| formula | space group | theory | imaginary dielectric function ε$_{2}$ (interband only) at 1.25 eV |
|---|---|---|---|
| Cu1 In3 Rh2 Y3 | P$\bar{3}$m1 | ML-r2SCAN | 24.0 |
| CrRh2Ir | R-3 | ML-r2SCAN | 55.1 |
| Ag8 In3 Sr1 | P2/m | ML-r2SCAN | 30.9 |
| Mg4Pt5Ga | P4/mmm | ML-r2SCAN | 20.3 |
| Al2 Ca1 La2 | Cmmm | ML-r2SCAN | 25.0 |
| Ba5Mg18TaBi15 | Cmcm | ML-r2SCAN+rVV10 | 5.33 |
| Co3 Ho2 Ni1 P4 | P6$_{3}$/mcm | ML-r2SCAN | 20.6 |
| Y6Si2TeS3 | C2/m | ML-r2SCAN | 8.3 |
| Au1 Si2 | P6/mmm | ML-r2SCAN | 16.2 |
| Ga1 Ir5 Nb4 | P4/mmm | ML-r2SCAN | 11.2 |
| Ga3 In1 Ir2 Ni1 Sn1 | C2/m | ML-r2SCAN | 26.0 |
| Er1 Nb1 Pt6 | P4/mmm | ML-r2SCAN | 31.4 |
| Bi1 Cu4 Ge1 Sn2 | I4/mmm | ML-r2SCAN | 34.7 |
| Be1 Nb5 Pd2 | P$\bar{4}$m2 | ML-r2SCAN | 52.6 |
| NbRuS4 | Pnma | ML-r2SCAN+rVV10 | 6.1 |
| La1 P3 Sc2 | Immm | ML-r2SCAN | 11.8 |
| Ga2 P1 | I4/mmm | ML-r2SCAN | 17.6 |
| Cu1 Fe5 Ga6 | Immm | ML-r2SCAN | 30.8 |
| Ag1 La2 Ni1 | P4/mmm | ML-r2SCAN | 15.7 |
| In1 Mg3 Mn2 Sc12 Ti3 | P4/mmm | ML-r2SCAN | 30.1 |
| Al2 Si4 Sr3 | C2/m | ML-r2SCAN | 12.6 |
| Ge2 Ni9 S1 | P4/mmm | ML-r2SCAN | 60 |
| Al1 Ga4 Zn5 | P4/mmm | ML-r2SCAN | 39.2 |
| Ti3NO3 | P21/m | ML-r2SCAN | 20.5 |